Estimates for ideal, clean interfaces

surrogate r2SCAN+rVV10 gives Fm-3m Pd(111) on P6/mmm HfB2(0001) a work of separation of 5.81 J/m².
surrogate r2SCAN+rVV10 gives Sb (0001) on top of ZrIr3 (111) a work of separation of 2.06 J/m².
surrogate r2SCAN+rVV10 predicts that SiO2 (101) (P4_12_12) on top of Ba2ZrO4 (001) has a work of separation of 2.51 J/m².
surrogate r2SCAN+rVV10 predicts that NiSb (10-11) on top of AcOBr (001) (remark: this method failed a lab check: work of separation) has a work of separation of 0.41 J/m².
surrogate r2SCAN+rVV10 predicts that LiTl (110) on top of TiSi2 (111) (Fddd) has a work of separation of 1.32 J/m².
surrogate r2SCAN+rVV10 gives Zr3Te (101) on top of YGa2 (10-11) a work of separation of 2.29 J/m².
surrogate r2SCAN+rVV10 predicts that C2/c GdNbO4(110) on Fd-3m Si(111) has a work of separation of 1.6 J/m².
surrogate r2SCAN+rVV10 predicts that ZrTe3 (001) on top of LiCoO2 (10-14) (remark: this method failed a lab check: work of separation) has a work of separation of 0.45 J/m².
surrogate r2SCAN+rVV10 predicts that YB12 (100) on top of Nb2GaC (0001) has a work of separation of 5.04 J/m².
surrogate r2SCAN+rVV10 gives RbO (011) on top of SnNb2O6 (100) a work of separation of 0.43 J/m².
surrogate r2SCAN+rVV10 predicts that FeS2 (100) on top of P (010) has a work of separation of 0.35 J/m².
surrogate r2SCAN+rVV10 predicts that 1T'-MoTe2 (001) on top of Rb2PbCl6 (111) (remark: this method failed a lab check: work of separation) has a work of separation of 0.25 J/m².